orthorhombic TbNb2N4 [Cmcm] was studied in ML-r2SCAN (remark: 4f moments left out), where its net magnetization equals 0.000 μB per atom.